Surrogate-model predictions (not simulated directly).

[ML-DFT (r2SCAN)] Zr2W3Os [#166]: incompressibility = 240 GPa
[ML-DFT (r2SCAN)] DyAlGe4 [#191], (11-24)-oriented surface: WF = 4.22 eV
[ML-r2SCAN+rVV10 with HSE06 band edges] single-layer PbI2 in contact with ZrN(100) (remark: this method failed a lab check): electron Schottky barrier = 0.45 eV
[ML-r2SCAN+rVV10] CaAl2SiN4 [#31], temperature: 300: Tr(κ_L)/3 of the isotopically pure material at room temperature (BTE, r2SCAN functional) = 34 W m⁻¹ K⁻¹
[ML-DFT (r2SCAN)] Mn4Zn2P2N [#139], (114)-oriented surface: WF = 4.21 eV
[ML-DFT (r2SCAN)] fcc Al, Ag at infinite dilution: solution energy relative to the elemental solute = 0.21 eV
[ML-DFT (r2SCAN)] Ba2Ca4In6Cu3O18 [#20]: shear modulus = 66 GPa
[ML-DFT (r2SCAN)] CaAl2Sn2O8 [P-3]: total (electronic + ionic) dielectric constant = 7.1
[ML-DFT (r2SCAN)] WCoRh2 [#139]: incompressibility = 276 GPa
[an ML model of the study of a defect (r2SCAN, against HSE06's band edges)] ordered Cd0.25Zn0.75S [#215], Cu_Cd defect (remark: further charges may be stable): defect formation energy E_f (E_F at midgap, most favorable chemical potentials) = 0.17 eV
[ML-r2SCAN+rVV10] Ca2Ta2O7(100) with a NdZn(110) overlayer, lattice match 2 (remark: this method failed a lab check): separation work = 1.73 J m-2
[ML-DFT (r2SCAN)] Sc2WB3 [#63]: plasma frequency ω_p = 3.37 eV
[ML-DFT (r2SCAN)] Th2N2Te [#164]: E_form = -2.02 eV/atom
[ML-DFT (r2SCAN)] CaMg3Nb5 [#99], V_Ca^{×} defect, Ca-rich: formation enthalpy = 1.87 eV
[ML-DFT (r2SCAN)] CdZnSi2As4 [#82], (100)-oriented surface, from the bulk band edges: ionisation energy = 5.20 eV
[ML-DFT (r2SCAN)] Tb2OSe2 [#14]: electronic contribution to the dielectric constant = 6.49
[ML-HSE06 on a learned potential's paths] AgMn2InS4 [#121], vacancy-mediated manganese self-diffusion, ion charge: 1, path: the easiest: migration barrier = 0.91 eV
[ML-DFT (r2SCAN)] SrLa on amorphous SiO2 (remark: a learned potential made the glass): unrelaxed W_sep = 3.02 J m-2
[ML-DFT (r2SCAN)] MoFe5Si2 [P1]: plasma frequency ω_p = 2.38 eV
[ML-r2SCAN+rVV10 with HSE06 band edges] monoclinic BiVO4(010)/AlP(110) heterostructure: valence band offset of the film with respect to the substrate = -1.87 eV
[ML-DFT (r2SCAN)] CaPt2CoO6 [#10], (101)-oriented surface: ionisation energy = 4.97 eV
[ML-r2SCAN+rVV10] Pd(111)/Si-terminated FeSi-type CoSi(111) stack (remark: this method failed a lab check): ideal work of separation (W_sep) = 3.86 J m-2
[ML-DFT (r2SCAN)] InAu2AlS6 [#15]: effective mass of holes = 1.26 m_0
[ML-hybrid DFT (HSE06)] SbAs3Se6 [#11], N_Se defect (remark: further charges may be stable): acceptor ionization energy (-1/0) = 0.00 eV